film of Sc2Pt on ZnSe(001)
functional: ML-DFT (r2SCAN)
interface energy: -0.71 J/m²

film of MoIr on GaN(0001)
functional: ML-DFT (r2SCAN)
interface energy: 2.05 J/m²

film of CuAl on c-BN(001)
functional: ML-DFT (r2SCAN)
interface energy: 3.20 J/m²

ErGa2 on Si(110), with segregated As
functional: ML-DFT (r2SCAN)
interface energy: 0.60 J/m²

film of LaRh3 on GaP(110)
functional: ML-DFT (r2SCAN)
interface energy: -0.58 J/m²

film of HfC on InP(110)
functional: ML-DFT (r2SCAN)
interface energy: 0.66 J/m²

ZrN on ZnO(0001)
functional: ML-DFT (r2SCAN)
interface energy: -2.34 J/m²

film of ErSb on 6H-SiC(000-1)
functional: ML-DFT (r2SCAN)
interface energy: 1.88 J/m²

film of VIr on Si(001)
functional: ML-DFT (r2SCAN)
interface energy: 0.46 J/m²

film of ScAg on AlN(000-1)
functional: ML-DFT (r2SCAN)
interface energy: 1.17 J/m²

film of MgAg on α-Ga2O3(0001)
functional: ML-DFT (r2SCAN)
interface energy: -3.06 J/m²

film of Hf2Au on 6H-SiC(0001)
functional: ML-DFT (r2SCAN)
interface energy: 1.42 J/m²

film of HfSn on AlGaSb2(001)
functional: ML-DFT (r2SCAN)
interface energy: 0.52 J/m²

film of CaSi on ZnTe(110)
functional: ML-DFT (r2SCAN)
interface energy: -0.92 J/m²

film of W2B on AlGaSb2(110)
functional: ML-DFT (r2SCAN)
interface energy: 1.77 J/m²

CoSi on CdSe(000-1)
functional: ML-DFT (r2SCAN)
interface energy: 1.86 J/m²

film of WNi4 on BAs(001)
functional: ML-DFT (r2SCAN)
interface energy: 1.06 J/m²

AuAl2 on Ga2AsP(001)
functional: ML-DFT (r2SCAN)
interface energy: 0.94 J/m²

film of ScCu2Ga on AlN(0001)
functional: ML-DFT (r2SCAN)
interface energy: 1.29 J/m²

film of YGa on AlN(10-10)
functional: ML-DFT (r2SCAN)
interface energy: 1.51 J/m²

film of Nb3Rh on AlGaAs2(110)
functional: ML-DFT (r2SCAN)
interface energy: 0.76 J/m²

film of ZrSi on GaN(10-10)
functional: ML-DFT (r2SCAN)
interface energy: 1.02 J/m²

ZrNi on Ga2AsP(110)
functional: ML-DFT (r2SCAN)
interface energy: -0.22 J/m²

RhSn2 on ZnSe(001)
functional: ML-DFT (r2SCAN)
interface energy: 0.89 J/m²